Estimated by a model fitted to DFT

* F-43m TiPtGe(100) on Pa-3 PtAs2(100): ML-predicted r2SCAN+rVV10 work of separation W_sep 2.49 J/m2
* rhombohedral RbDyS₂ (101̄1)/orthorhombic SrCaSi (101) interface: ML-predicted r2SCAN+rVV10 work of separation W_sep 0.97 J/m2
* cubic TaIr₃ (100)/cubic BeS (100) interface: ML-predicted r2SCAN+rVV10 (remark: this method failed a lab check: work of separation) work of separation W_sep 2.08 J/m2
* Ni(111) on Mo5Si3(101) (W5Si3 structure): ML-predicted r2SCAN+rVV10 (remark: this method has passed no lab check, and failed one on pairs that react) work of separation W_sep 4.26 J/m2
* Pm-3m NbRh3(100) on P63/mmc GaSe(0001): ML-predicted r2SCAN+rVV10 (remark: this method failed a lab check: work of separation) work of separation W_sep 1.33 J/m2
* orthorhombic NbB (010)/trirutile MgTa₂O₆ (100) interface: ML-predicted r2SCAN+rVV10 (remark: this method failed a lab check: work of separation) work of separation W_sep 2.06 J/m2
* hexagonal PtSn (101̄1)/rhombohedral CdCl₂ (0001) interface: ML-predicted r2SCAN+rVV10 (remark: this method failed a lab check: work of separation) work of separation W_sep 0.42 J/m2
* cubic Laves phase YNi₂ (100)/cubic ZrC (100) interface: ML-predicted r2SCAN+rVV10 work of separation W_sep 2.62 J/m2
* cubic NbRuSb (110)/orthorhombic Rb₂P₃ (111) interface: ML-predicted r2SCAN+rVV10 work of separation W_sep 1.41 J/m2
* Cmcm ZrSi2(010) on P-3m1 PdTe2(0001): ML-predicted r2SCAN+rVV10 work of separation W_sep 2.42 J/m2
* P63/mmc Mg(10-10) on Pm-3m PrMg(110): ML-predicted r2SCAN+rVV10 work of separation W_sep 1.52 J/m2
* L12 VRh₃ (100)/rhombohedral RbLaO₂ (101̄4) interface: ML-predicted r2SCAN+rVV10 (remark: this method failed a lab check: work of separation) work of separation W_sep 1.59 J/m2